Approximate values: calculated results with some random noise added.

The metastable transition level above valence band (0/-1) obtained with approximate DFT (r2SCAN) for an interstitial H atom (H$_\text{i}$) in A-La$_2$O$_3$ is about 1.29 eV.
As for Mg interstitial migration in zircon-type ZrSiO$_4$ (I4$_1$/amd, tetragonal, q=+2), the migration barrier (along [0 0 1]) with approximate DFT (r2SCAN) comes out at 0.03 eV.
With exchange and correlation described by approximate r2SCAN (VASP, relaxed, spin orbit: False), the segregation energy from the bulk for In substituting for Si in plane 2 (site 1, 4 Si neighbors) at the a-Ti$_{0.33}$Si$_{0.67}$/Si interface, sample 3 is -0.62 eV.
Going by approximate hybrid DFT (HSE06), the segregation energy (from the interior of Si) for Sn substituting for Ge or Si at the Ge/Si(110) heterointerface (1.59 × 10¹⁴ atoms per square centimeter) should be 0.0 eV.
The hole barrier from the first layer into the second that approximate HSE06 + SOC assigns to an Al$_x$Ga$_{1-x}$As (x = 0.4375)/AlAs$_{1-x}$P$_x$ (x = 0.1875) heterostructure grown on AlP$_{0.75}$Sb$_{0.25}$(001) is about 0.6 eV.
When Be interstitial migration in bulk 2H-WS$_2$ (P6$_3$/mmc, hexagonal, q=+2) is treated with approximate hybrid DFT (HSE06), the migration barrier (within the (0 0 1) plane) is about 0.34 eV.
For the migration barrier (in all three dimensions) of Mg migration by the interstitial mechanism in AlAs (F-43m, zinc-blende, charge +2), approximate hybrid DFT (HSE06) yields about 1.25 eV.
Property: binding energy (positive if they attract) (Al_Si(-1) + B_Si(-1) → Al_Si–B_Si(-2)); system: a B–Al defect pair (B$_\text{Si}$–Al$_\text{Si}$) in β-Si$_3$N$_4$; approximate hybrid DFT (HSE06) value: -0.6 eV.
In the approximate hybrid DFT (HSE06) description of a Zr–Sr defect pair (Zr$_\text{Hf}$–Sr$_\text{Hf}$) in HfO$_2$ (Pca2$_1$, orthorhombic), the metastable transition level below conduction band (-1/-2) is 5.2 eV.
Approximate DFT (r2SCAN) | Ga- or In-site Sn at the In$_{0.25}$Ga$_{0.75}$As-on-GaAs(001) interface (1.56 × 10¹⁴ atoms per square centimeter) | partition energy (inside In0.25Ga0.75As less inside GaAs) | about -0.11 eV
